Surrogate-model predictions for known or invented materials

Compound, Space group, Case, Theory, Activation energy for migration [eV]
CrB, P-6m2, "B migration by the interstitial mechanism, path: the easiest", ML-r2SCAN on a learned potential's paths, 1.06